Estimated by a model fitted to DFT

[ML-predicted r²SCAN+rVV10] CdSnAs2(101) (I-42d)/Na3OCl(110) (Pm-3m) interface: interfacial work of separation = 0.7 J m⁻²
[ML-predicted r²SCAN+rVV10] Nb(111) (Im-3m)/BP(110) (F-43m) interface (remark: this method failed a lab check: work of separation): interfacial work of separation = 3.1 J m⁻²